Predictions of a model fitted to DFT for possibly hypothetical materials (not simulated directly).

[ML-r2SCAN with HSE06 band edges] Hf2Ga3 on AlN(10-10) (remark: this method failed a lab check): Schottky barrier Φ_n = 2.50 eV